Values estimated by a neural network for known or invented materials (not first-principles results):

formula, functional, remark, work of separation [J/m²]
SrSn(010) on top of Cu2HgSiTe4(001), ML-r²SCAN+rVV10, this method failed a lab check, 1.0
FeNi(001) on top of Li3NbO4(100), ML-r²SCAN+rVV10, this method failed a lab check, 1.2